Compound, Space group, System, Theory, Ionisation energy [eV]
C14H15NO6, P-1, (010) surface, ML-r²SCAN+rVV10, 5.52